Surrogate-model predictions

estimated r2SCAN+rVV10 predicts that the cubic HoRh(110)/cubic Ag(111) interface has an ideal work of separation (W_sep) of 2.2 J m-2.